Surrogate-model predictions

According to ML-r2SCAN+rVV10, CoAl (110) on a CuScO2 (11-20) substrate (remark: this method failed a lab check: work of separation) has an ideal work of separation (W_sep) of 1.51 J/m².
At the ML-r2SCAN+rVV10 level, TaRu (101) on an Ir2P (100) substrate shows an ideal work of separation (W_sep) of 5.88 J/m².